Neural-network predictions for real and hypothetical materials (not calculations):

With ML-DFT-HSE06, we obtain for the (100) surface of Ni3(AsO4)2 (P21/c) (from the bulk band edges) a valence band maximum below the vacuum level of 9.10 eV. Calculations on interstitial H in MoSeCl (F-43m) with an ML model of the study of a defect (r²SCAN+rVV10, against HSE06's band edges) (remark: further charges may be stable) yield a defect formation energy at mid-gap under the most favorable growth conditions of 2.04 eV. Calculations on CoZrBP metallic glass (atomic ratio Co:Zr:B:P = 52:22:15:11) with ML-DFT-r2SCAN (remark: a learned potential made the glass) yield a mass density ρm of 7.46 g/cm³. With ML-DFT-r2SCAN, we obtain for orthorhombic HfTiSiO6 (P21212) a hole effective mass mh* of 3.6 mₑ. Calculations on the (0001) surface of trigonal Al2SbTe (P-3m1) with ML-r²SCAN+rVV10 yield an E_surf of 0.11 J m-2. With an ML model of a dielectric-dependent hybrid + SOC, we obtain for the interface of BaxPb1−xHfO3 (x = 0.5) with strontium stannate, strained to Ba0.5Pb0.5TiO3 (001) (remark: this method failed a lab check) a CBM of the second layer relative to the first layer of -0.66 eV. With ML-r²SCAN+U, we obtain for HgAlTiF6 (R3) a hole effective mass mh* of 11.9 mₑ. With an ML model of a dielectric-dependent hybrid + SOC, we obtain for BiScO3/LaAl0.25Sc0.75O3 on Sr0.5Ca0.5TiO3(001) (remark: this method failed a lab check) a VBM of the first layer relative to the second layer of 1.03 eV. Calculations on triclinic La14Gd2Te7SN8F8 (P-1) with ML-DFT-HSE06 yield an estimated VBM–CBM gap of 2.03 eV. With ML-r²SCAN+rVV10 with HSE06 band edges, we obtain for distrontium silicide (001) (Pnma) covered by calcium iodide (0001) (P-3m1) a VBM of the film relative to the substrate of -3.78 eV. With ML-DFT-HSE06, we obtain for trigonal Rb2LiRhH6 (P-3m1) an estimated VBM–CBM gap of 4.58 eV. With ML-r²SCAN+rVV10 with HSE06 band edges, we obtain for the F_Te defect in tetragonal BaPdTe (I41md) (remark: further charges may be stable) a (0/+) CTL above the VBM of 0.55 eV. Calculations on the molybdenum phosphide/4H-SiC(000-1) interface with ML-r²SCAN with HSE06 band edges (remark: this method failed a lab check) yield an n-SBH of 0.93 eV. With ML-r²SCANh, we obtain for orthorhombic BaCdS2 (Pnma) a static dielectric constant ε0 of 16.8. With ML-DFT-r2SCAN, we obtain for the V_Ba^{×} defect in monoclinic Ba4Pt2Zn (Cm) (Ba-rich growth conditions) a defect formation enthalpy ΔHf of 1.42 eV. Calculations on ruthenium disulfide (100) (Pa-3) covered by magnesium selenide (100) (Fm-3m) with ML-r²SCAN+rVV10 with HSE06 band edges yield a VBM of the film relative to the substrate of -0.12 eV. With ML-r²SCAN+rVV10, we obtain for bilayer TaS2Cl2 (remark: this method failed a lab check) a separation energy per unit area of 0.228 J m-2. Calculations on Ge4Se3S (Pmn21) with ML-r²SCAN+rVV10 yield an E_f of -0.17 eV atom⁻¹. With ML-r²SCAN+rVV10 with HSE06 band edges, we obtain for monolayer Sb2Te3 on Ti3C2Cl2 (remark: this method failed a lab check) an n-SBH of 0.16 eV. With ML-DFT-r2SCAN, we obtain for rhombohedral Sc2NiSi3 (R-3) a modulus of rigidity (G) of 71 GPa. With ML-DFT-r2SCAN, we obtain for cubic BaNiIrGa (P-43m) a modulus of rigidity (G) of 25.2 GPa. Calculations on Pd6GeSb2 (P-62m) with ML-DFT-r2SCAN yield a bulk elastic modulus of 145 GPa. Calculations on Y6WO12(11-20) (R-3) covered by cadmium telluride (110) (F-43m) with ML-r²SCAN+rVV10 with HSE06 band edges yield a VBM of the film relative to the substrate of 1.33 eV. Calculations on a-Si25.5Na8.3Pb5.5O60.7 with ML-r²SCAN with HSE06's shift (remark: a learned potential made the glass; this method failed a lab check) yield an estimated optical gap E_opt from Tauc extrapolation of 4.83 eV.